## YF3 [P-3c1], Zr_Y defect
ML-HSE results
remark: further charges may be stable
acceptor level (0/-1) above E_v: 8.5 eV

## DyNiB4(111) surface [Cmmm]
ML-r²SCAN results
γ_surf: 2.1 J m⁻²

## orthorhombic BiGaO3(001) grown on tetragonal zinc germanium arsenide (100)
ML-r2SCAN+rVV10 with HSE06 band edges results
ΔE_v (BiGaO3 relative to ZnGeAs2): -2.3 eV

## Na5Sb2As2Se2O8 [C2]
ML-r2SCAN+rVV10 results
estimated VBM–CBM gap: 0.8 eV

## amorphous Ti58Al22Sc20 oxynitride with 50% N
ML-r2SCAN+rVV10 results
remark: a learned potential made the glass
elastic modulus: 160 GPa

## In26.3Nb6.9Ge3.3O63.4 glass
ML-r²SCAN results
remark: a learned potential made the glass
total dielectric constant (electronic + ionic): 17

## orthorhombic LaAsTe(001) grown on rhombohedral barium hexafluorosilicate (11-20)
ML-r2SCAN+rVV10 with HSE06 band edges results
ΔE_v (LaAsTe relative to BaSiF6): 6.7 eV

## germanium-silicon-arsenic-tellurium glass (18 at.% Ge, 17 at.% Si, 41 at.% As and 24 at.% Te)
ML-r2SCAN with HSE06's shift results
remark: a learned potential made the glass; this method failed a lab check
estimated Tauc optical gap: 0.7 eV

## Hf13.7La9.7Al6.9Zr5.8O63.9 glass
ML-r²SCAN results
remark: a learned potential made the glass
total dielectric constant (electronic + ionic): 20

## Sr2Cu3O4I2(100) surface [I4/mmm], from the bulk band edges
ML-r²SCAN results
ionization potential (IP): 4.6 eV

## crystalline TaC on amorphous Al2O3 with 7 O/nm² between them
ML-r²SCAN results
remark: a learned potential made the glass
unrelaxed W_sep: 1.8 J m⁻²

## Sn2VO6 [P2_1]
ML-HSE06, on the structure from r2SCAN+U results
high-frequency dielectric constant: 4.9

## Sr5Ge3O11 [P-1], F_O defect, growth conditions giving the lowest defect formation energy
ML-r2SCAN with HSE06 band edges results
remark: further charges may be stable
defect formation energy at mid-gap: 0.4 eV

## Sr3Ce2ZrP6 [C2/m]
ML-HSE results
estimated VBM–CBM gap: 0.9 eV

## Er2Pb2O7 [Fd-3m]
ML-HSE06, on the structure from PBE0 results
ε_∞ (HSE06): 4.6

## Hg3CdS4 [I-42m], F on S's site
ML-HSE results
remark: further charges may be stable
donor level (+1/0) above E_v: 0.8 eV